Properties predicted by machine learning for known or invented materials:

Si0.71Lu0.29O0.43N0.95 glass
functional: ML-r²SCAN+rVV10
remark: a learned potential made the glass
density: 4.97 g/cm^3

(P2O5)0.376(TiO2)0.271(Sc2O3)0.128(ZrO2)0.226 glass
functional: ML-r²SCAN+rVV10
remark: a learned potential made the glass
density: 3.30 g/cm^3

(Ta2O5)0.421(Bi2O3)0.402(GeO2)0.131(La2O3)0.047 glass
functional: ML-r²SCAN+rVV10
remark: a learned potential made the glass
density: 7.96 g/cm^3

SnO2–Ga2O3–In2O3 glass (71.8 mol% SnO2, 17.3 mol% Ga2O3, 10.9 mol% In2O3)
functional: ML-r²SCAN+rVV10
remark: a learned potential made the glass
density: 6.38 g/cm^3

melt-quenched amorphous Zn$_{0.55}$Sn$_{0.23}$Zr$_{0.22}$O$_{1.45}$
functional: ML-r²SCAN+rVV10
remark: a learned potential made the glass
density: 5.88 g/cm^3

(TiO2)0.658(Ta2O5)0.295(Nb2O5)0.047 glass
functional: ML-r²SCAN+rVV10
remark: a learned potential made the glass
density: 5.85 g/cm^3

W20Zn19Se61 glass (at.%)
functional: ML-r²SCAN+rVV10
remark: a learned potential made the glass
density: 6.28 g/cm^3

amorphous Co66Pb24P10
functional: ML-r2SCAN
remark: a learned potential made the glass
density: 9.47 g/cm^3

(SiO2)0.477(HfO2)0.386(Al2O3)0.136 glass
functional: ML-r²SCAN+rVV10
remark: a learned potential made the glass
density: 4.86 g/cm^3

(PbO)0.607(Al2O3)0.19(ZrO2)0.202 glass
functional: ML-r²SCAN+rVV10
remark: a learned potential made the glass
density: 6.51 g/cm^3

amorphous Si37B33Ir27Zr3 oxide
functional: ML-r²SCAN+rVV10
remark: a learned potential made the glass
density: 3.80 g/cm^3

(WO3)0.448(Al2O3)0.212(HfO2)0.255(ZrO2)0.085 glass
functional: ML-r²SCAN+rVV10
remark: a learned potential made the glass
density: 5.78 g/cm^3

(SnO2)0.426(In2O3)0.183(SiO2)0.26(HfO2)0.13 glass
functional: ML-r²SCAN+rVV10
remark: a learned potential made the glass
density: 6.08 g/cm^3

(La2O3)0.286(TiO2)0.496(Y2O3)0.218 glass
functional: ML-r²SCAN+rVV10
remark: a learned potential made the glass
density: 5.30 g/cm^3

Ge31Sb25S44 glass (at.%)
functional: ML-r²SCAN+rVV10
remark: a learned potential made the glass
density: 4.21 g/cm^3

amorphous Y51Al29B20 oxide
functional: ML-r²SCAN+rVV10
remark: a learned potential made the glass
density: 4.20 g/cm^3